Output of a DFT surrogate for real and hypothetical materials (not first-principles results).

SrMg2N2 (space group P-3m1), W on N's site by ML-HSE (remark: further charges may be stable) -> transition level ε(+/0) measured from the VBM 2.13 eV
orthorhombic SnO2 (space group Pbcn, orthorhombic), tin interstitial by ML-HSE (remark: further charges may be stable) -> transition level ε(+/0) measured from the VBM 3.12 eV
tetragonal Ag2BaSiSe4 (space group I-4, tetragonal), phosphorus on the silicon site by ML-HSE (remark: further charges may be stable) -> transition level ε(+/0) measured from the VBM 0.96 eV
Sc5Ta3BN11 (space group P-1), La on Ta's site by ML-HSE (remark: further charges may be stable) -> transition level ε(+/0) measured from the VBM 0.26 eV
Ca2CdTe3 (space group Cc), Cd on Te's site by ML-r²SCAN+rVV10 with HSE06 band edges (remark: further charges may be stable) -> transition level ε(+/0) measured from the VBM 1.51 eV
monoclinic Zr3Sn2Se8 (space group C2/m, monoclinic), niobium on the tin site by ML-r²SCAN+rVV10 with HSE06 band edges (remark: further charges may be stable) -> transition level ε(+/0) measured from the VBM 0.59 eV
orthorhombic La3Bi5O8I8 (space group Cmm2, orthorhombic), oxygen vacancy by ML-r²SCAN with HSE06 band edges (remark: further charges may be stable) -> transition level ε(+/0) measured from the VBM 2.06 eV
monoclinic Pr2W2O9 (space group P21/c, monoclinic), tungsten vacancy by ML-HSE (remark: further charges may be stable; 4f levels left out) -> transition level ε(+/0) measured from the VBM 1.54 eV
monoclinic RbB4CN3 (space group P21/c, monoclinic), nitrogen interstitial by ML-r²SCAN with HSE06 band edges (remark: further charges may be stable) -> transition level ε(+/0) measured from the VBM 0.30 eV
orthorhombic BaSc2Te4 (space group Pnma, orthorhombic), chromium on the scandium site by ML-DD-RSH-CAM (remark: further charges may be stable) -> transition level ε(+/0) measured from the VBM 0.01 eV
rhombohedral Fe2O3 (space group R-3, rhombohedral), gold on the iron site by ML-HSE (remark: further charges may be stable) -> transition level ε(+/0) measured from the VBM 1.00 eV
Cu3VTe4 (space group P-43m), Mo on V's site by ML-DD-RSH-CAM (remark: further charges may be stable) -> transition level ε(+/0) measured from the VBM 0.63 eV